Q: What does ML-r2SCAN+rVV10 give for Nb and Sb on each other's sites in TaNb2Sb3O12 (space group P-3m1) (charge: 0)?
A: The formation energy of a close antisite pair is 2.5 eV.

Q: What does ML-DFT (r2SCAN) give for the (001) surface of Bi2SeO6 (space group Cmce) (from the bulk band edges)?
A: The VBM depth below vacuum is 6.6 eV.

Q: What does ML-r2SCAN+rVV10 with HSE06 band edges give for Ag₂GeO₃(001) covered by Ag(100) (remark: this method failed a lab check)?
A: The electron barrier height is 0.2 eV.

Task: estimate the ML-DFT (r2SCAN) result for a-Al₀.₆₄B₀.₁₅P₀.₁₄Si₀.₀₇O₁.₆₈ (remark: a learned potential made the glass).
Answer: dielectric constant κ (static) 6.3

Q: What does ML-r2SCAN with HSE06 band edges give for In on c-BN(001) (remark: this method failed a lab check)?
A: The electron barrier height is 3.2 eV.

Q: What does ML-DFT (r2SCAN) give for a ScZr electrode on SiO₂ (remark: a learned potential made the glass)?
A: The unrelaxed work of separation is 3.5 J/m2.

Task: estimate the ML model of the study of adsorption in HSE06+D4 (starting from r2SCAN's structures) result for the (001) surface of UOS (space group P4/nmm).
Answer: ΔE_ads(H₂O) at the HSE06-D4 level -0.6 eV

Task: estimate the ML model of a learned potential result for amorphous Sb51Y49 oxynitride with 40% N.
Answer: density 5.2 g/cm3

Task: estimate the ML-hybrid DFT (HSE06) result for Ge₅O₂₄SnZn₁₂ (space group P1, No. 1).
Answer: estimated band gap 3.6 eV

Task: estimate the ML-r2SCAN+rVV10 result for 2L-MoCu₂Se₄ (remark: this method failed a lab check).
Answer: interlayer separation energy 0.32 J/m2

Task: estimate the ML-DFT (r2SCAN) result for CrPtAl2 (space group P4mm).
Answer: shear modulus 77 GPa

Task: estimate the ML-r2SCAN+rVV10 result for the (041) surface of Mo2YZn (space group Cmcm).
Answer: electron work function 3.5 eV

Task: estimate the ML-PBEsol + SOC result for Ti2WRu (space group Pmn21).
Answer: ρ(300 K) 21 μΩ-cm

Q: What does ML-r2SCAN+rVV10 give for P-6m2 GaSe(0001) on Pnma LaAsTe(100) (remark: this method failed a lab check)?
A: The work of interfacial separation is 0.4 J/m2.

Task: estimate the ML-DD-RSH-CAM result for a Ti-for-Ta substitution (TiTa) in F₇SrTa (space group P2₁/m, No. 11) (remark: further charges may be stable).
Answer: (+1/0) level relative to the valence band maximum 2.4 eV

Task: estimate the ML-DFT (r2SCAN) result for AsO₁₂SbTe₂Zn₃ (space group P1̄, No. 2).
Answer: clamped-ion permittivity ε∞ computed with the r2SCAN functional 4.0

Task: estimate the ML-r2SCAN+rVV10 with HSE06 band edges result for Se on the Sn site (SeSn) in Ag₂MgSe₄Sn (space group P4̄2m, No. 111) (remark: further charges may be stable).
Answer: (+1/0) level relative to the valence band maximum 0.2 eV

Task: estimate the ML model of a dielectric-dependent hybrid + SOC result for a β-In₀.₂₅Ga₁.₇₅O₃/β-Al₁.₅In₀.₅O₃ heterostructure on β-Al₁.₂₅Ga₀.₇₅O₃(001) (remark: this method failed a lab check).
Answer: conduction band discontinuity ΔEc (positive if higher in β-Al₁.₅In₀.₅O₃) 1.0 eV

Q: What does ML-DFT (r2SCAN) give for the TiZn₃/Si(001) metal-semiconductor junction, with Ca segregated at the interface?
A: The specific interface energy γi is 0.5 J/m2.

Task: estimate the ML-hybrid DFT (HSE06) result for Au₂Ba₅O₈ (space group I4/mmm, No. 139).
Answer: estimated band gap 2.7 eV

Q: What does ML-r2SCAN+rVV10 give for Ba₂BiI₂K (space group P3̄m1, No. 164)?
A: The incompressibility is 19 GPa.

Q: What does ML-DFT (r2SCAN) give for a-SnInGaOx (Sn:In:Ga = 49:39:12) (remark: a learned potential made the glass)?
A: The dielectric constant κ (static) is 15.

Q: What does ML-DFT (r2SCAN) give for RbNbN2 (space group Pbca)?
A: The ΔEf is -1.0 eV/atom.

Task: estimate the ML-DFT (r2SCAN) result for Al₃Cu₂Mg₆Pd₁₄Sb (space group P3̄m1, No. 164).
Answer: estimated band gap 0.0 eV